formula; space group; case; method; remark; result
amorphous Sc0.6Nb0.4S1.9 on GaN; -; -; ML-r2SCAN with hybrid band edges; "a learned potential made the glass; this method failed a lab check"; electron barrier height 0.8 eV
GaAg₂Sn₂Br₉; Pmmn; -; ML-r2SCAN+rVV10; -; ΔHf -0.7 eV/atom
AgFe₂S₃; Cmce; (110) slab; ML-r2SCAN meta-GGA; -; ionization energy 5.9 eV
LiAuSb; P6₃/mmc; -; ML-r2SCAN meta-GGA; -; ΔHf -0.4 eV/atom
ordered Cd₀.₂Zn₀.₈Se₀.₈S₀.₂; R3m; -; ML-r2SCAN+rVV10; -; bulk modulus K 67 GPa
Y₂ZrCo₂Ag₂Te₅; P-1; -; ML-r2SCAN meta-GGA; -; bulk modulus K 56 GPa
SbWSi; Pnma; V_Sb⁰, Sb-rich growth conditions; ML-r2SCAN meta-GGA; -; formation energy E_f 1.7 eV
CaIrInAl; Cmc2₁; -; ML-HSE06 hybrid DFT; -; estimated bandgap energy 0.0 eV
Y₃ScAl₄; P4/mmm; -; ML-r2SCAN meta-GGA; -; estimated bandgap energy 0.0 eV
Ag5PTe2S4; Amm2; -; ML-r2SCAN meta-GGA; -; ωp 1.5 eV
non-crystalline (GeO₂)₀.₈₄(ZrO₂)₀.₁₆; -; -; ML-r2SCAN with HSE06's shift; "a learned potential made the glass; this method failed a lab check"; estimated Tauc bandgap Eg 5.0 eV
Mo₃P/GaN(0001) Schottky junction; -; -; ML-r2SCAN with HSE06 band edges; this method failed a lab check; electron injection barrier 0.9 eV
PtThSe2; P3m1; -; ML-r2SCAN meta-GGA; -; estimated bandgap energy 0.3 eV
Th₃Ni₃Bi₄; I-43d; V_Bi, under the most favorable growth conditions for the defect; ML-r2SCAN with HSE06 band edges; further charges may be stable; E_form (EF at midgap) 2.6 eV
PbI₂ monolayer in contact with RhTe₂; -; -; ML-r2SCAN+rVV10 with HSE06 band edges; this method failed a lab check; electron injection barrier 0.8 eV
Ca2MgIr9; P4/mmm; -; ML-r2SCAN meta-GGA; -; ωp 4.2 eV